rhombohedral MnNa3O8Sb3 (space group R-3m) by ML-HSE06 -> predicted band gap 1.55 eV
ZnTe/In0.75Ga0.25As heterojunction, strained to GaSb (001) by ML-HSE06 + SOC (remark: this method failed a lab check) -> hole barrier from the first layer into the second -0.16 eV